Properties predicted by machine learning for known or invented materials (not first-principles results):

TiCu$_{2}$Al/β-Ga$_{2}$O$_{3}$ (100) interface / ML-r²SCAN / interfacial energy γ: -1.57 J/m^2
glassy Zr$_{0.87}$Ti$_{0.07}$Ta$_{0.06}$O$_{2.03}$ / ML-r²SCAN with HSE06's shift (remark: a learned potential made the glass; this method failed a lab check) / predicted Tauc gap energy E$_{T}$: 4.65 eV